| crystal | space group | system | theory | average lattice thermal conductivity κ_L at 300 K without isotope scattering (Boltzmann transport equation, r2SCAN) [W m-1 K-1] |
|---|---|---|---|---|
| KCr₅S₈ | C2/m, #12 | temperature: 300 | ML-r²SCAN+rVV10 | 4.6 |